Estimated by a model fitted to DFT

## F-43m GaP(100) on Fm-3m Mg2Si(111)
ML-predicted r2SCAN+rVV10 results
work of separation: 1.4 J/m²

## Pnma LaScO3(100) on P-43m Cu3NbS4(110)
ML-predicted r2SCAN+rVV10 results
work of separation: 1 J/m²

## film of HoMg(100) (Pm-3m) on Ba2ZnSb2(011) (Ibam)
ML-predicted r2SCAN+rVV10 results
remark: this method failed a lab check: work of separation
work of separation: 1.5 J/m²

## film of CrB(010) (Cmcm) on SrSe(100) (Fm-3m)
ML-predicted r2SCAN+rVV10 results
remark: this method failed a lab check: work of separation
work of separation: 1.4 J/m²

## Pm-3m TiTc(100) on Pm-3m YMg(110)
ML-predicted r2SCAN+rVV10 results
work of separation: 3.6 J/m²

## film of FeNi(001) (P4/mmm) on TiSi2(111) (Fddd)
ML-predicted r2SCAN+rVV10 results
work of separation: 3.3 J/m²

## film of CdS(110) (F-43m) on ZrO2(110) (Pca2_1)
ML-predicted r2SCAN+rVV10 results
work of separation: 0.9 J/m²

## film of GaN(10-10) (P6_3mc) on CuGaO2(11-20) (R-3m)
ML-predicted r2SCAN+rVV10 results
work of separation: 1.2 J/m²

## film of TiN(100) (Fm-3m) on Cu6Sn5(001) (C2/c)
ML-predicted r2SCAN+rVV10 results
work of separation: 1.2 J/m²

## Ir(001) deposited on TaN-terminated Ta2N(10−11)
ML-predicted r2SCAN+rVV10 results
remark: this method has passed no lab check, and failed one on pairs that react
work of separation: 4.3 J/m²

## film of HfO2(100) (Pca2_1) on Bi2MgO6(100) (P4_2/mnm)
ML-predicted r2SCAN+rVV10 results
work of separation: 1.9 J/m²

## Ba(110) deposited on TiC(001)
ML-predicted r2SCAN+rVV10 results
remark: this method has passed no lab check, and failed one on pairs that react
work of separation: 1.4 J/m²